Surrogate-model predictions

MgO in Fm-3m, migration of interstitial chlorine, rock-salt, charge -1 by ML-r2SCAN -> long-range migration barrier 1.49 eV
GeO2, Co_i [+3], α-quartz by ML-estimated r2SCAN -> long-range migration barrier 0.5 eV
ZrO2 in P21/c, interstitial Sc diffusion, monoclinic, charge +1 by ML-estimated r2SCAN -> rate-limiting migration barrier 2.33 eV
diamond, W interstitial, q = +1 by estimated r2SCAN -> activation energy for migration 3.09 eV